Formula & Functional & Remark & Valence band step from Al$_{0.9375}$Ga$_{0.0625}$As to In$_{0.1875}$Ga$_{0.8125}$As$_{0.4375}$P$_{0.5625}$ [eV] \\
\hline
In$_{0.1875}$Ga$_{0.8125}$As$_{0.4375}$P$_{0.5625}$/Al$_{0.9375}$Ga$_{0.0625}$As, coherently strained to (110)-oriented InP & ML-HSE06+SOC & this method failed a lab check & 0.32 \\